Q: What does ML-r2SCAN give for AgAuS3Se (P21/m, no. 11)?
A: The vibrational Helmholtz free energy at 200 K is 6.9 meV/atom.

Q: What does ML-r2SCAN give for BiHZr (F-43m, no. 216)?
A: The vibrational Helmholtz free energy at 200 K is 54.3 meV/atom.

Q: What does ML-r2SCAN+U give for NiZrF6 (R-3)?
A: The vibrational Helmholtz free energy at 200 K is 35.9 meV/atom.

Q: What does ML-r2SCAN give for MgMn2Ni6 (P-3m1, no. 164)?
A: The vibrational Helmholtz free energy at 200 K is 22.6 meV/atom.

Task: estimate the ML-r2SCAN result for EuIO3Se (P21/c, no. 14).
Answer: vibrational Helmholtz free energy at 200 K 27.4 meV/atom

Task: estimate the ML-r2SCAN result for Co2InTi (Fm-3m, no. 225).
Answer: vibrational Helmholtz free energy at 200 K 18.3 meV/atom

Q: What does ML-r2SCAN+rVV10 give for LaAlSi (P4/nmm)?
A: The vibrational Helmholtz free energy at 200 K is 17.6 meV/atom.

Q: What does ML-r2SCAN give for BaClO3V (Pnma, no. 62)?
A: The vibrational Helmholtz free energy at 200 K is 41.8 meV/atom.